Rough figures, taken from calculations and perturbed at random

| Compound | Case | Theory | Remark | Transition level above valence band (0/-2) [eV] |
|---|---|---|---|---|
| ferroelectric orthorhombic hafnium(IV) oxide | defect pair of a magnesium atom occupying a hafnium lattice site and a silicon atom occupying a hafnium lattice site (Mg_Hf–Si_Hf) | approximate hybrid DFT (HSE06) | the host may rearrange around Mg_Hf–Si_Hf(0) | 1.6 |